Rough figures, taken from calculations and perturbed at random

| Compound | Space group | Case | Functional | Result |
|---|---|---|---|---|
| monoclinic ZrO2 | P21/c | Ta on Zr's site next to interstitial H | approximate HSE06 hybrid DFT | binding energy Eb for (Ta_Zr–H_i) (q = +2) from Ta_Zr (q = +1) + H_i (q = +1) (> 0 is attractive) -0.22 eV |
| ordered Hf0.5Zr0.5O2 | Pc, monoclinic | V_O–Al_Hf complex, ordered arrangement of the alloy atoms | approximate HSE06 hybrid DFT | binding energy Eb for (Al_Hf–V_O) (q = +2) from Al_Hf (q = 0) + V_O (q = +2) (> 0 is attractive) 0.91 eV |